Machine-learning estimates, not calculations

1. zirconium(IV) silicate (space group I41/amd), interstitial chlorine atom next to an interstitial beryllium atom: ML-predicted HSE06 E_bind for Be_{i}[2+] + Cl_{i}[-] → (Be_{i}–Cl_{i})[+] (positive means attraction) 1.62 eV